Machine-learning estimates, not calculations

ZrO2 (space group P42/nmc), migration of interstitial Zn, tetragonal, charge 0 by ML-estimated r2SCAN => migration energy 1.37 eV